According to ML-HSE06, the (211) surface of cadmium sulfide CdS in Pm-3n, #223 (from the bulk band edges) has an IP of 6.67 eV. At the ML-r²SCAN with HSE06's shift level, amorphous Hf64Zr36 oxynitride with 50% N (remark: a learned potential made the glass; this method failed a lab check) shows an estimated E$_{Tauc}$ of 3.09 eV.